{"formula": "Ge45Se37Te18 glass", "xc": "ML-r2SCAN+rVV10", "remark": "a learned potential made the glass", "modulus of elasticity [GPa]": 25.9}
{"formula": "46La2O3–40Ta2O5–14Nb2O5 glass (mol%)", "xc": "ML-r2SCAN+rVV10", "remark": "a learned potential made the glass", "modulus of elasticity [GPa]": 83}
{"formula": "B71Si29 glass (density 2.494 g/cm³)", "xc": "ML-r2SCAN+rVV10", "remark": "a learned potential made the glass", "modulus of elasticity [GPa]": 231}
{"formula": "As27Sb12Se61 glass", "xc": "ML-r2SCAN+rVV10", "remark": "a learned potential made the glass", "modulus of elasticity [GPa]": 15.9}
{"formula": "amorphous P41Mo26B33", "xc": "ML-r2SCAN", "remark": "a learned potential made the glass; the modulus is about 15% above a fully relaxed glass's", "modulus of elasticity [GPa]": 162}
{"formula": "71ZnO–21.5GeO2–7.5In2O3 glass (mol%)", "xc": "ML-r2SCAN+rVV10", "remark": "a learned potential made the glass", "modulus of elasticity [GPa]": 89}
{"formula": "amorphous B73Ge27 oxide", "xc": "ML-r2SCAN+rVV10", "remark": "a learned potential made the glass", "modulus of elasticity [GPa]": 30.6}
{"formula": "Ge51S20Te18Se11 glass", "xc": "ML-r2SCAN+rVV10", "remark": "a learned potential made the glass", "modulus of elasticity [GPa]": 32.6}
{"formula": "non-crystalline Zr72Nb22B6", "xc": "ML-r2SCAN", "remark": "a learned potential made the glass; the modulus is about 15% above a fully relaxed glass's", "modulus of elasticity [GPa]": 71}
{"formula": "48.1Ga2O3–51.9SnO2 glass (mol%)", "xc": "ML-r2SCAN+rVV10", "remark": "a learned potential made the glass", "modulus of elasticity [GPa]": 129}
{"formula": "Si0.72Zr0.17La0.11O1.076N0.579 glass", "xc": "ML-r2SCAN+rVV10", "remark": "a learned potential made the glass", "modulus of elasticity [GPa]": 117}
{"formula": "43.8BaO–30.3WO3–12.4Ta2O5–13.5TiO2 glass (mol%)", "xc": "ML-r2SCAN+rVV10", "remark": "a learned potential made the glass", "modulus of elasticity [GPa]": 45.7}